Approximate values: calculated results with some random noise added.

The table lists the approximate DFT-HSE06 binding energy E_b for neutral defects (isolated defects minus complex) for a copper–nitrogen defect pair (Cu_i–N_O) in quartz (SiO2) (#154) as about 5.4 eV.
At the approximate DFT-r2SCAN level, the segregation energy E_seg from the Si0.75Ge0.25 interior for Bi substituting for Ge or Si at the Si0.75Ge0.25/Si(110) heterointerface (impurity sheet density 1.19×10¹⁴ cm⁻²) (remark: the alloy is an ordered stand-in) is 0.0 eV.
Result for a scandium–phosphorus defect pair (Sc_Ga–P_N) in wurtzite GaN (#186), approximate DFT-HSE06 level, donor level (+/0) below E_c: about 2.8 eV.
At the approximate DFT-r2SCAN level, the E_seg,min for the Pd(Cd) alloy at 650 K is about 0.13 eV.
The approximate DFT-HSE06 binding energy E_b for neutral defects (isolated defects minus complex) for fluorine at an interstitial site neighboring a substitutional vanadium impurity at the silicon site in 4H-SiC is 2.11 eV.
For the valence-band offset (SnS minus PtSe2) for a PtSe2/SnS heterobilayer (remark: this method failed a lab check: barrier for holes), the approximate r2SCAN+rVV10 with HSE06 band edges value is 0.8 eV.
Modelling P63/mmc Hf(0001) on P63mc CdS(0001)A (remark: this method failed a lab check: a barrier's change between two metals on one substrate) with approximate r2SCAN+rVV10 with HSE06 band edges, one finds that the p-type barrier height is about 2.32 eV.
The approximate DFT-r2SCAN result for the E_bind of the vacancy-impurity complex (attractive if > 0) of vacancy-assisted diffusion of substitutional gold on rhodium sites in Rh (#225, fcc) is about 0.3 eV.
If approximate DFT-r2SCAN is used for the AlAs/GaAs(001) heterojunction with an interfacial P_As defect (impurity sheet density 0.78×10¹⁴ cm⁻²), the resulting segregation energy E_seg from the AlAs interior is -0.01 eV.
In the case of W on In's site next to Zn on In's site in bixbyite In2O3 (Ia-3) (remark: the host may rearrange around Zn_In(+1)), the binding energy E_b for Fermi level at the host's own trapped hole's level (isolated defects minus complex) from approximate DFT-HSE06 is about 0.5 eV.
The approximate r2SCAN (VASP, unrelaxed) value of the Φ_Bn shift for substitutional Al on Si site 3 (3 Ti, 1 Ge and 2 Si neighbors) in the amorphous Ti0.50(Si,Ge)0.50 contact layer on Si0.5Ge0.5 (sample 17) is 0.21 eV.
